Surrogate-model predictions

GaPO4(01−12) covered by Os(0001) by ML-predicted r2SCAN+rVV10 (remark: this method failed a lab check: a work of adhesion's change between two substrates) => work of separation 1.31 J/m²
CuPd(110) on SrO-ended SrTiO3(001) (cubic perovskite structure) by ML-predicted r2SCAN+rVV10 (remark: this method failed a lab check: a work of adhesion's change between two substrates) => work of separation 1.04 J/m²
tetragonal zirconia-type HfO2(001) covered by Cu(001) by ML-predicted r2SCAN+rVV10 (remark: this method failed a lab check: a work of adhesion's change between two substrates) => work of separation 1 J/m²
LaCu2(0001) [P6/mmm] grown on Li(111) [Im-3m] by ML-predicted r2SCAN+rVV10 => work of separation 1.99 J/m²
MgAu(110) [Pm-3m] grown on LaLuO3(100) [Pnma] by ML-predicted r2SCAN+rVV10 (remark: this method failed a lab check: work of separation) => work of separation 1.4 J/m²
I4/mmm K2MgH4(001) on P4/nmm NaMgAs(001) by ML-predicted r2SCAN+rVV10 => work of separation 0.31 J/m²
PdAs2(100) [Pa-3] grown on TaN(100) [Fm-3m] by ML-predicted r2SCAN+rVV10 => work of separation 1.98 J/m²
HfIr3(111) [Pm-3m] grown on Pd2Si(0001) [P-62m] by ML-predicted r2SCAN+rVV10 => work of separation 3.96 J/m²
Ta(111) [Im-3m] grown on Co2MnSn(111) [Fm-3m] by ML-predicted r2SCAN+rVV10 => work of separation 5.09 J/m²
B-terminated MgB2(10−14) covered by Rh(111) by ML-predicted r2SCAN+rVV10 (remark: this method has passed no lab check, and failed one on pairs that react) => work of separation 3.96 J/m²
Ba3SiO5(001) [I4/mcm] grown on Ca2Ta2O7(100) [Fd-3m] by ML-predicted r2SCAN+rVV10 => work of separation 1.99 J/m²
SrSnO3(101) [Pnma] grown on BiInO3(110) [Pna21] by ML-predicted r2SCAN+rVV10 => work of separation 1.46 J/m²
SrTl(100) [Pm-3m] grown on ZnAl2Se4(100) [I-4] by ML-predicted r2SCAN+rVV10 (remark: this method failed a lab check: work of separation) => work of separation 1.27 J/m²
Ba2ZnN2(110) [I4/mmm] grown on InGaO3(0001) [P63/mmc] by ML-predicted r2SCAN+rVV10 => work of separation 1.74 J/m²
Fm-3m Rb2PtCl6(100) on Immm Na2PtO2(010) by ML-predicted r2SCAN+rVV10 => work of separation 0.78 J/m²
Cmce Ga(001) on I41/amd TiO2(112) by ML-predicted r2SCAN+rVV10 (remark: this method failed a lab check: work of separation) => work of separation 0.47 J/m²
MoSi2(001) [I4/mmm] grown on ZnSe(110) [F-43m] by ML-predicted r2SCAN+rVV10 (remark: this method failed a lab check: work of separation) => work of separation 0.86 J/m²
BaNb4O6(001) [P4/mmm] grown on Cu2HgSiTe4(001) [I-42m] by ML-predicted r2SCAN+rVV10 (remark: this method failed a lab check: work of separation) => work of separation 0.97 J/m²
TbHg(110) [Pm-3m] grown on V2C(110) [Pbcn] by ML-predicted r2SCAN+rVV10 => work of separation 3.38 J/m²
Ir(111) [Fm-3m] grown on HfB12(110) [Fm-3m] by ML-predicted r2SCAN+rVV10 => work of separation 6.18 J/m²
Fm-3m Co2FeAl(110) on Im-3m Mo(111) by ML-predicted r2SCAN+rVV10 => work of separation 4.12 J/m²
HgIn(01-12) [R-3m] grown on TaON(100) [P21/c] by ML-predicted r2SCAN+rVV10 (remark: this method failed a lab check: work of separation) => work of separation 0.82 J/m²
NbB(010) [Cmcm] grown on Nb5Si3(110) [I4/mcm] by ML-predicted r2SCAN+rVV10 => work of separation 4.29 J/m²
TbMg(100) [Pm-3m] grown on LuRh2(100) [Fd-3m] by ML-predicted r2SCAN+rVV10 => work of separation 3.76 J/m²